Within ML-r2SCAN meta-GGA, LiBaLaSeO6 (F-43m) is found to have an effective mass of electrons of 0.65 m_e.
Within ML-r2SCAN+rVV10, (C12H10Cu4N2)Cl2 (C2) is found to have an effective mass of electrons of 3.8 m_e.
NaAl11O17 (sodium aluminum oxide) (R3m) was studied in ML-r2SCAN meta-GGA, where its effective mass of electrons equals 0.45 m_e.
Within ML-r2SCAN meta-GGA, Cs2CeTe3O12 (R-3m) is found to have an effective mass of electrons of 1.46 m_e.
Within ML-r2SCAN+rVV10, Rb5GeP3 (Pnma) is found to have an effective mass of electrons of 1.53 m_e.
Ca6ThAl4N10 (calcium thorium aluminum nitride) (P2_1) was studied in ML-r2SCAN meta-GGA, where its effective mass of electrons equals 3.8 m_e.
Li5Sn3P3PdS5 (P4/nmm) was studied in ML-r2SCAN meta-GGA, where its effective mass of electrons equals 0.48 m_e.
Na3La2YTa6O21 (P-1) was studied in ML-r2SCAN meta-GGA, where its effective mass of electrons equals 1.29 m_e.
Within ML-r2SCAN+rVV10, BaRaZr2H4I8Cl8 (P-1) is found to have an effective mass of electrons of 5.0 m_e.
Ca3Ga2O6 (calcium gallium oxide) (I4/mmm) was studied in ML-r2SCAN meta-GGA, where its effective mass of electrons equals 0.44 m_e.
C12H40As2Mn3N8S8 (P-1) was studied in ML-r2SCAN+rVV10, where its effective mass of electrons equals 3.2 m_e.
Within ML-r2SCAN meta-GGA, Sr10YCr3N14 (strontium yttrium chromium nitride) (Cc) is found to have an effective mass of electrons of 7.5 m_e.
Within ML-r2SCAN meta-GGA, CsRbCO3 (C2/c) is found to have an effective mass of electrons of 0.55 m_e.
AuAl12Si16As3 (P1) was studied in ML-r2SCAN meta-GGA, where its effective mass of electrons equals 0.43 m_e.
Pd3P2S8 (P-3m1) was studied in ML-r2SCAN+rVV10, where its effective mass of electrons equals 0.98 m_e.
Within ML-r2SCAN meta-GGA, LaY2W2N7 (Cmc21) is found to have an effective mass of electrons of 0.88 m_e.